ML-HSE gives La2Bi2Ti3O12 (space group I4/mmm) (remark: without LO-TO splitting) a highest-frequency Γ mode without LO–TO splitting of 870 cm⁻¹.

ML-r²SCAN gives BeB2C2 (space group Pmc21) a Tr(κ_L)/3 of the isotopically pure material at 300 K (BTE, r2SCAN functional) of 129 W m-1 K-1.

ML-r²SCAN predicts that the Si–Pd antisite pair in Pd4Si5 (space group Cmmm, #65) (charge: 0) has an energy cost of swapping two nearby atoms of 1.29 eV.

ML-r²SCAN+rVV10 gives a Ta(110)/TaN(10−10) (tungsten carbide type) stack (remark: this method failed a lab check) an ideal work of separation of 4.05 J m-2.

ML-r²SCAN+rVV10 gives Cd3TeO4F4 (space group P2/c, #13) a formation enthalpy of -1.86 eV/atom.

ML-r²SCAN+rVV10 gives the (111) surface plane of Ba4BiTe3 (space group Pm-3m, #221) a work function φ of 3.66 eV.

ML-r²SCAN gives RbBaNbO4 (space group P21/c, #14) a static dielectric constant ε_0 of 11.2.

ML-GGA-PBEsol predicts that ScHfCuIn3Al10 (space group P4mm) has an estimated VBM–CBM gap of 0.00 eV.

ML-r²SCAN+rVV10 predicts that MgCo9SnSe11 (space group R3m, #160) has an estimated VBM–CBM gap of 0.00 eV.

ML-r²SCAN+rVV10 gives a-Ga0.74Zn0.15W0.11O1.59 (remark: a learned potential made the glass) a ρ of 5.47 g/cm3.

ML-r²SCAN+U gives the (110) surface plane of CrTiTaO6 (space group P42nm, #102) (from the bulk band edges) an E_vac − E_VBM of 7.28 eV.

ML-r²SCAN gives Sn at infinite dilution in body-centered cubic palladium an enthalpy of solution from the pure element of -2.01 eV.